Formula, Space group, Case, Theory, Remark, Result
Ir2Si/InGaAs2 (001) stack, -, -, ML-r²SCAN, -, specific interfacial energy 1.05 J/m^2
(101)-oriented Fe15InAl2MnSc surface, No. 123, -, ML-r²SCAN, -, work function Φ 3.95 eV
BaP10, No. 36, point defect O_P, ML-DD-RSH-CAM, further charges may be stable, (+1/0) level relative to the valence band maximum 0.98 eV
Au5Co2Ba12, No. 12, -, ML-r²SCAN, -, unscreened plasma frequency 1.40 eV
Ag2Ti3La2, No. 160, -, ML-r²SCAN, -, bulk elastic modulus 63 GPa
"Y–Si–Al–Ti–O–N glass (15.1 at.% Y, 14.3 at.% Si, 7.4 at.% Al, 1.9 at.% Ti, 51.5 at.% O and 9.8 at.% N)", -, -, an ML model of a learned potential, -, volumetric mass density 3.82 g/cm³
LuPO4, Cmce, "Lu and P on each other's sites, charge: 0", ML-r²SCAN, -, defect formation energy E_form of a closely spaced antisite pair 6.64 eV
BeInBSe4, I-4, temperature: 300, ML-r²SCAN+rVV10, -, "average LTC at room temperature excluding isotope scattering, from r2SCAN Boltzmann transport calculations 8.9 W/mK"
amorphous Si85P15 oxynitride with 6% N, -, -, ML-r²SCAN+rVV10, a learned potential made the glass, formation energy per atom -2.73 eV/atom
AlSb0.25As0.75/Ga0.9375In0.0625As heterostructure grown on GaP(001), -, -, ML-HSE06+SOC, this method failed a lab check, conduction band discontinuity ΔEc (positive if higher in In0.0625Ga0.9375As) 0.47 eV
B0.4Si0.6N2 gate dielectric on GaN, -, -, ML-r²SCAN with hybrid band edges, a learned potential made the glass; this method failed a lab check, electron tunneling barrier 1.83 eV
U4ScErS6O4, No. 62, -, ML-r²SCAN+U, -, shear modulus μ 50 GPa
Au8Pd7Ni8Ga2Zn7, No. 123, "neutral point defect v_Au, Au-rich", ML-r²SCAN, -, formation energy E_f 0.72 eV
B12H15YN2O5, No. 2, -, ML-r²SCAN+rVV10, -, conduction-band effective mass 6.0 m_0
TaGa2CuB, Cmmm, "neutral Cu vacancy, Cu-rich", ML-r²SCAN, -, formation energy E_f 0.50 eV
Pd(001) on TiO2(110) (rutile structure), -, -, ML-r²SCAN+rVV10 with HSE06 band edges, -, Schottky barrier to the conduction band 0.67 eV
CdPd2Ca, No. 139, -, ML-r²SCAN, -, predicted bandgap energy 0.00 eV
(131)-oriented Zn2MgCa2 surface, No. 65, -, an ML model of the study of adsorption in HSE06 (starting from r²SCAN's structures), -, E_ads(H) from HSE06 -0.53 eV
Mg3Ba on amorphous SiO2, -, -, ML-r²SCAN, a learned potential made the glass, rigid work of separation 1.91 J/m^2
Ag2CuN4O12, No. 14, "silver vacancy diffusion, ion charge: 1, path: the easiest", ML-r²SCAN on a learned potential's paths, -, migration energy ΔEm 0.61 eV
Sn21.9Pb17.2O60.9 glass, -, -, ML-r²SCAN+rVV10, a learned potential made the glass, formation energy per atom -1.60 eV/atom
Ga2Ca2SeS4, No. 164, -, ML-r²SCAN, -, conduction-band effective mass 0.199 m_0
Nb2AlC/AlN (10-10) stack, -, -, ML-r²SCAN with HSE06 band edges, this method failed a lab check, Schottky barrier to the conduction band 2.62 eV
Ti (10-10)/SrS2 (112), -, -, ML-r²SCAN+rVV10 with HSE06 band edges, this method failed a lab check, Schottky barrier to the conduction band 0.69 eV